Estimated by a model fitted to DFT

3C-SiC, nearest-neighbor pair of N replacing a C atom and an Al_Si substitution by ML-predicted HSE06 => Fermi-level-dependent binding energy at mid-gap 0.95 eV
β-Ga2O3, N atom occupying an O site paired with W substituting for Ga by estimated HSE06 => stabilization energy of the pair in N_O(0) + W_Ga(+1) → N_O–W_Ga(+1) 1.28 eV
silicon, V_Si-Fe_i complex by ML-predicted HSE06 => binding energy (attraction positive) for v_Si(0) + Fe_i(+1) → v_Si–Fe_i(+1) 1.51 eV
Hf0.5Zr0.5O2 in hafnia's polar orthorhombic form, with Hf and Zr in alternate (001) planes, Ge on Hf's site next to Y on Hf's site by ML-predicted HSE06 => binding energy (positive if they attract) (Ge_Hf(-2) + Y_Hf(-1) → Ge_Hf–Y_Hf(-3)) -0.18 eV